Estimates from a network trained on simulations for real and hypothetical materials (not first-principles results).

Ca2NiIO6 in P21/c
functional: ML-HSE06 hybrid DFT
predicted energy band gap: 0.53 eV

Li7CoBi4B8 in R-3m
functional: ML-r²SCAN+D4
predicted energy band gap: 0.00 eV

C8H8ClNO in Cc, N monovacancy (V_N)
functional: ML-HSE06 hybrid DFT
remark: further charges may be stable
acceptor ionization energy (0/-): 3.23 eV

Mn2Ni6BP in R-3m
functional: ML-r2SCAN meta-GGA
plasma frequency: 2.97 eV

Pnma NiGe (011)/F-43m SiC (111)B interface
functional: ML-r²SCAN+rVV10 with HSE06 band edges
remark: this method failed a lab check
φ_Bn: 0.63 eV

Ti6Zn5Sn in Immm
functional: ML-r2SCAN meta-GGA
ΔE_f: -0.27 eV/atom

Ag9SnC6F4 in P4mm
functional: ML-r2SCAN meta-GGA
ΔE_f: -0.40 eV/atom

SrSc8Bi7Ir3O33 in I212121
functional: ML-HSE06 hybrid DFT
predicted energy band gap: 0.99 eV

TaFe6Cu6Sn3W in R-3m
functional: ML-r2SCAN meta-GGA
ΔE_f: 0.14 eV/atom

Y9Sc3Bi4S24(110) in Cc
functional: ML-r²SCAN+rVV10
surface formation energy: 0.76 J m-2

SrAg3In4 in P4/mmm
functional: ML-r2SCAN meta-GGA
plasma frequency: 6.02 eV

Hf5Ti4N10 in P2/m
functional: ML-r2SCAN meta-GGA
ΔE_f: -1.87 eV/atom

V3MnGa2C2 in P3m1
functional: ML-r2SCAN meta-GGA
ΔE_f: -0.47 eV/atom

Mg5Sn2 in Ibam, neutral Sn monovacancy (V_Sn), Sn-rich
functional: ML-r2SCAN meta-GGA
E_form: 1.53 eV

two-layer GaTe
functional: ML-r²SCAN+rVV10
remark: this method failed a lab check
work of adhesion (W_ad): 0.232 J m-2

CaSiTeO6 in P312, C replacing O (C_O)
functional: ML-HSE06 hybrid DFT
remark: further charges may be stable
acceptor ionization energy (0/-): 4.25 eV

P-3m1 SrMg2As2(0001) on P63mc PbI2(0001) [4H polytype]
functional: ML-r²SCAN+rVV10 with HSE06 band edges
VBM of SrMg2As2 relative to PbI2: 2.49 eV

BaxPb1−xTiO3 (x = 0.5)–KTaxNb1−xO3 (x = 0.25) heterointerface (substrate: BaSnO3(001))
functional: an ML model of a dielectric-dependent hybrid + SOC
remark: this method failed a lab check
CBM of KTa0.25Nb0.75O3 relative to Ba0.5Pb0.5TiO3: -0.25 eV

CdGaPS in R3m, O replacing P (O_P), in the growth that favours it most
functional: ML-r²SCAN with HSE06 band edges
remark: further charges may be stable
midgap formation energy: 1.93 eV

Ti-terminated Ti2GaC (0001) (211 MAX structure) with a CuZn (110) overlayer
functional: ML-r²SCAN+rVV10
remark: this method failed a lab check
separation work: 4.07 J m-2

BaHfRuO6(2-1-12) in P312
functional: ML-r2SCAN meta-GGA
electron work function: 5.64 eV

Ba4SnO6 in R-3c
functional: ML-r2SCAN meta-GGA
Tr(κ_L)/3 of the isotopically pure material at 300 K (BTE, r2SCAN functional): 2.52 W m⁻¹ K⁻¹

Ni3YF7 in Cm
functional: ML-r²SCAN+rVV10
modulus of elasticity in shear: 26.3 GPa

R-3m Ti8C5 (0001)/Fm-3m GdSb (100) interface
functional: ML-r²SCAN+rVV10
remark: this method failed a lab check
ideal work of separation (W_sep): 2.58 J m-2